Values estimated by a neural network for materials that may not exist (not first-principles results)

- Co2VGa (Fm-3m): ML-DFT (r2SCAN) (remark: without LO-TO splitting) top optical phonon 259 cm⁻¹
- Fm-3m K2SiF6(111) on Pnma GeS(100): ML-r2SCAN+rVV10 with HSE06 band edges valence offset (film less substrate) -4.83 eV
- monoclinic NaCo2S4(101) (P2/m, no. 10): ML-DFT (r2SCAN) work function 5.06 eV
- a-Zn0.62Zr0.16In0.15Pb0.07Ox: ML-DFT (r2SCAN) (remark: a learned potential made the glass) static dielectric constant 16.8
- Pd5Cu2Ga (Pbam): ML-DFT (r2SCAN) plasma frequency 4.36 eV
- Cu3Au(111)/single-layer MoTe2 contact: ML-r2SCAN+rVV10 with HSE06 band edges (remark: this method failed a lab check) electron barrier 0.54 eV
- tetragonal V8Tc (I4/mmm, no. 139): ML-DFT (r2SCAN) bulk modulus 191 GPa
- orthorhombic BaMgF4(110) (Cmc21, no. 36), from the bulk band edges: ML-hybrid DFT (HSE06) ionization potential 8.95 eV
- tetragonal Ni2Cu3(105) (P4/nmm, no. 129): ML-DFT (r2SCAN) work function 4.88 eV
- Bi(0001) on LaAlO3(10−14) (rhombohedral perovskite structure): ML-r2SCAN+rVV10 with HSE06 band edges electron barrier 1.84 eV
- amorphous calcium silicon aluminum oxynitride (Ca0.4Si0.38Al0.22O1.257N0.155): ML-r2SCAN+rVV10 (remark: a learned potential made the glass) formation energy -3.00 eV/atom
- TaN(110)/single-layer BiOBr contact: ML-r2SCAN+rVV10 unrelaxed work of separation 1.57 J/m²
- cubic InSb(110)/rhombohedral Bi2GeTe4(0001) interface: ML-r2SCAN+rVV10 with HSE06 band edges valence offset (film less substrate) 0.60 eV
- Y2MgPo4 (Pnma): ML-r2SCAN+rVV10 shear modulus 15.0 GPa
- fcc Pt(100) on top of TiO2(110) [P42/mnm]: ML-r2SCAN+rVV10 (remark: this method failed a lab check) work of separation 1.03 J/m²
- Al(111)/single-layer SnS contact: ML-r2SCAN+rVV10 unrelaxed work of separation 0.54 J/m²
- rhombohedral AgCu3As3S5 (R3, no. 146): ML-hybrid DFT (HSE06) predicted band gap 0.00 eV
- rhombohedral C2HO2Cl3 (R3, no. 146): ML-r2SCAN+rVV10 hole mass 9.6 m_e
- ZnxCd1−xSe (x = 0.1875)/In0.9375Al0.0625As0.6875P0.3125 grown on GaAs(001): ML-HSE06 + SOC (remark: this method failed a lab check) hole barrier from the first layer into the second -0.73 eV
- monoclinic Mn3Ga2Ge3 (C2, no. 5): ML-DFT (r2SCAN) (remark: without LO-TO splitting) top optical phonon 274 cm⁻¹
- a-Te0.4Ag0.39Ge0.21: ML-r2SCAN+rVV10 (remark: a learned potential made the glass) Young's modulus 36.6 GPa
- crystalline NbTa on HfO2: ML-DFT (r2SCAN) (remark: a learned potential made the glass) unrelaxed work of separation 3.16 J/m²
- ZnO(0001) covered by W5Si3: ML-DFT (r2SCAN) interface energy 0.57 J/m²
- triclinic Y18MnMo5O36 (P1, no. 1): ML-hybrid DFT (HSE06) predicted band gap 1.75 eV
- a-S0.44Te0.24Ge0.23Ga0.09: ML-r2SCAN+D3 (remark: a learned potential made the glass) formation energy -0.25 eV/atom
- Tl3Rh on SiO2: ML-DFT (r2SCAN) (remark: a learned potential made the glass; this method failed a lab check) effective work function 3.74 eV
- BL RhSe: ML-r2SCAN+rVV10 (remark: this method failed a lab check) work of separation 0.541 J/m²
- Ga2AsP(001) covered by Y2C: ML-r2SCAN with HSE06 band edges (remark: this method failed a lab check) electron barrier 0.65 eV
- In0.3125Al0.6875As0.3125P0.6875/InxGa1−xAs (x = 0.1875) grown on GaAs(110): ML-HSE06 + SOC (remark: this method failed a lab check) hole barrier from the first layer into the second -0.75 eV
- NbC(100)/single-layer MoS2 contact: ML-r2SCAN+rVV10 unrelaxed work of separation 0.73 J/m²
- tetragonal MnPd2O6(100) (P42/mnm, no. 136): ML-DFT (r2SCAN) work function 7.05 eV
- orthorhombic Nb5B3 (Pnma, no. 62): ML-DFT-PBEsol resistivity at 300 K 40.5 μΩ cm